Properties predicted by machine learning for possibly hypothetical materials (not first-principles results):

With ML-HSE06 on a learned potential's paths, we obtain for O vacancy migration in Ca2Cu3O5 (Cmmm) (ion charge: -2, path: the easiest) a migration barrier of 0.93 eV.

Calculations on Fe diffusing interstitially in Fe3Si (triiron silicide) (Pm-3m) (path: the easiest) with ML-r2SCAN on a learned potential's paths yield a migration barrier of 0.39 eV.

Calculations on Zn diffusing interstitially in Zn4TeSe3 (P-43m) (ion charge: 2, path: the easiest) with ML-r2SCAN+rVV10 on a learned potential's paths yield a migration barrier of 0.47 eV.

With ML-r2SCAN on a learned potential's paths, we obtain for N migration by the vacancy mechanism in CoFeN2 (P-4m2) (path: the easiest) a migration barrier of 1.54 eV.

Calculations on C vacancy migration in Ti7TaC8 (Fm-3m) (path: the easiest) with ML-r2SCAN on a learned potential's paths yield a migration barrier of 4.39 eV.

Calculations on Te vacancy migration in Al2Te3 (aluminium telluride) (I-42d) (ion charge: 3, path: the easiest) with ML-HSE06 on a learned potential's paths yield a migration barrier of 1.09 eV.

With ML-r2SCAN on a learned potential's paths, we obtain for Tb diffusing interstitially in C3HO6Tb (Pnma) (ion charge: 1, path: the easiest) a migration barrier of 1.77 eV.

Calculations on Cu vacancy migration in Cu3SeS4 (I-42m) (path: the easiest) with ML-r2SCAN on a learned potential's paths yield a migration barrier of 0.79 eV.

With ML-r2SCAN+rVV10 on a learned potential's paths, we obtain for Sc migration by the interstitial mechanism in Sc2BiP (R-3m) (path: the easiest) a migration barrier of 1.08 eV.

With ML-r2SCAN on a learned potential's paths, we obtain for Cu vacancy migration in bcc copper (path: the easiest) a migration barrier of 0.72 eV.

With ML-r2SCAN on a learned potential's paths, we obtain for Th diffusing interstitially in Th8Sn5Sb (I-4) (path: the easiest) a migration barrier of 0.72 eV.

With ML-HSE06 on a learned potential's paths, we obtain for Se vacancy migration in K3HSe2O8 (tripotassium hydrogen diselenate) (C2/c) (ion charge: 3, path: the easiest) a migration barrier of 1.26 eV.

With ML-r2SCAN on a learned potential's paths, we obtain for Ge diffusing interstitially in TiGe (Pnma) (path: the easiest) a migration barrier of 0.42 eV.

Calculations on S vacancy migration in Ba2SnSe2S2 (Ama2) (ion charge: -2, path: the easiest) with ML-r2SCAN on a learned potential's paths yield a migration barrier of 0.72 eV.

With ML-r2SCAN on a learned potential's paths, we obtain for O vacancy migration in Na3PdGa3O8 (R-3m) (ion charge: -2, path: the easiest) a migration barrier of 1.25 eV.

With ML-HSE06 on a learned potential's paths, we obtain for Sr diffusing interstitially in SrZn2Co2MoO10 (C2) (ion charge: 2, path: the easiest) a migration barrier of 0.92 eV.

Calculations on Zr migration by the vacancy mechanism in Zr (Im-3m) (path: the easiest) with ML-r2SCAN on a learned potential's paths yield a migration barrier of 0.33 eV.

Calculations on Ni diffusing interstitially in Sr2NiCu (Amm2) (path: the easiest) with ML-r2SCAN on a learned potential's paths yield a migration barrier of 0.48 eV.

Calculations on Sr vacancy migration in Sr2HfO4 (Pbam) (ion charge: 2, path: the easiest) with ML-HSE06 on a learned potential's paths yield a migration barrier of 0.62 eV.

With ML-r2SCAN on a learned potential's paths, we obtain for Zn vacancy migration in ZnSnSb2 (zinc tin antimonide) (Pna21) (ion charge: 2, path: the easiest) a migration barrier of 1.37 eV.

Calculations on S migration by the vacancy mechanism in Y4PdS2 (Cmcm) (path: the easiest) with ML-r2SCAN on a learned potential's paths yield a migration barrier of 2.32 eV.

With ML-r2SCAN+rVV10 on a learned potential's paths, we obtain for S migration by the vacancy mechanism in Cr5S8 (C2/m) (charge: -2, path: the easiest) a migration barrier of 1.37 eV.

Calculations on Hf migration by the interstitial mechanism in CoHf3Te6 (R-3) (path: the easiest) with ML-r2SCAN on a learned potential's paths yield a migration barrier of 1.48 eV.

With ML-HSE06 on a learned potential's paths, we obtain for Rh migration by the interstitial mechanism in Li3RhO4 (C2/m) (charge: 2, path: the easiest) a migration barrier of 0.72 eV.

With ML-r2SCAN on a learned potential's paths, we obtain for Mg diffusing interstitially in MgS (magnesium sulphide) (P63mc) (ion charge: 2, path: the easiest) a migration barrier of 0.85 eV.

With ML-HSE06 on a learned potential's paths, we obtain for Ca vacancy migration in Ca2Bi2O5 (P21/c) (ion charge: 2, path: the easiest) a migration barrier of 1.10 eV.

With ML-r2SCAN+rVV10 on a learned potential's paths, we obtain for Li diffusing interstitially in Li3TaSe4 (I-43m) (ion charge: 1, path: the easiest) a migration barrier of 0.24 eV.

Calculations on S migration by the vacancy mechanism in ScS (Fm-3m) (path: the easiest) with ML-r2SCAN on a learned potential's paths yield a migration barrier of 2.22 eV.

Calculations on Mg migration by the interstitial mechanism in CdMg7Se8 (F-43m) (charge: 2, path: the easiest) with ML-HSE06 on a learned potential's paths yield a migration barrier of 1.01 eV.

Calculations on Sb vacancy migration in CaSb3O(PO4)3 (P21/m) (ion charge: 2, path: the easiest) with ML-HSE06 on a learned potential's paths yield a migration barrier of 1.41 eV.

Calculations on O vacancy migration in Nb2O5 (niobium(V) oxide) (C2/m) (ion charge: -2, path: the easiest) with ML-r2SCAN on a learned potential's paths yield a migration barrier of 0.81 eV.